{"compound": "Fr3YP2O8", "space_group": "P2_1", "system": "Y on the Fr site (Y_Fr)", "method": "ML-r2SCAN with HSE06 band edges", "remark": "further charges may be stable", "(+/0) defect level above the top of the valence band [eV]": 5.15}
{"compound": "ZrS3", "space_group": "Cmcm", "system": "F on S's site", "method": "ML-HSE06 hybrid DFT", "remark": "further charges may be stable", "(+/0) defect level above the top of the valence band [eV]": 1.68}
{"compound": "Ba24MoW7O48", "space_group": "Fm-3m", "method": "ML-HSE06 hybrid DFT", "ΔEf [eV atom⁻¹]": -2.64}
{"compound": "BeHgS2", "space_group": "P-4m2", "system": "paired Be-on-Hg and Hg-on-Be antisites, charge: 0", "method": "ML-r2SCAN+rVV10", "ΔE for site exchange of a nearby atom pair [eV]": -0.04}
{"compound": "tungsten(110) on molybdenum dioxide (−101) (tugarinovite type)", "method": "ML-r2SCAN+rVV10", "remark": "this method failed a lab check", "work of separation W_sep [J/m^2]": 3.02}
{"compound": "Ta7RuY8O31N", "space_group": "P1", "system": "(-111) slab", "method": "ML-r2SCAN meta-GGA", "surface energy σ [J/m^2]": 1.18}
{"compound": "Ga2AsP(001)/hafnium nitride interface", "method": "ML-r2SCAN with HSE06 band edges", "remark": "this method failed a lab check", "Schottky barrier height for electrons [eV]": 1.10}
{"compound": "Ca11Ni6P3Rh4", "space_group": "P4/mmm", "method": "ML-r2SCAN meta-GGA", "ΔEf [eV atom⁻¹]": -0.56}
{"compound": "Rb2U3RuO12", "space_group": "R-3m", "method": "ML-HSE06 hybrid DFT", "estimated electronic band gap [eV]": 1.99}
{"compound": "LuBa2SeO6", "space_group": "Fm-3m", "system": "(111) slab", "method": "ML-r2SCAN meta-GGA", "surface energy σ [J/m^2]": 0.96}
{"compound": "Rb4CsF5", "space_group": "C2/m", "method": "ML-r2SCAN, quasi-harmonic to first order", "average linear CTE at 300 K (r2SCAN) [ppm/°C]": 29.2}
{"compound": "Al4Ta2La", "space_group": "I4/mmm", "method": "ML-r2SCAN meta-GGA", "ΔEf [eV atom⁻¹]": -0.33}